(100)-oriented AgInS2 surface (Pmma); ML-r²SCAN+rVV10; γ_surf: 0.50 J m-2
Hf3Zr7 (Immm), (015) surface; ML-RPBE; ΔE_CH3* (RPBE): -0.11 eV
GaSb–Ba0.6Hf0.4O1.2N0.13 interface; ML-r²SCAN with hybrid band edges (remark: a learned potential made the glass; this method failed a lab check); CBO (insulator minus the semiconductor): 1.87 eV
BiCu3O4 (Pbcm), substitutional vanadium impurity at the copper site; ML-r²SCAN with HSE06 band edges (remark: further charges may be stable); (0/-) level relative to the valence band maximum: 1.73 eV
MnVB2Mo2 (Cmmm), neutral boron vacancy, in the boron-rich limit; ML-r2SCAN; E_form: 2.35 eV
Ba6Te3Se4O5 (C2/m); ML-HSE06; ion-clamped dielectric constant: 6.23
Pt (I4/mmm), Mn at infinite dilution; ML-r2SCAN; ΔH_sol (elemental solute reference): -2.20 eV
AgBiS2 (R-3m), 300 K; ML-r²SCAN+rVV10; lattice thermal conductivity without isotope scattering: 1.08 W/mK
BaIn2O4 (Pnma); ML-r²SCAN+rVV10 (remark: without LO-TO splitting); highest Γ-point phonon frequency: 583 cm^-1
amorphous Se33Si4Te63; ML-r²SCAN+rVV10 (remark: a learned potential made the glass); mass density (ρ): 5.22 g/cm^3
amorphous Al52C40Ge8 oxide; ML-r²SCAN+rVV10 (remark: a learned potential made the glass); energy of formation from the elements: -2.65 eV atom⁻¹
Na3FeO3 (P21/c), 300 K; ML-r2SCAN; lattice thermal conductivity without isotope scattering: 2.79 W/mK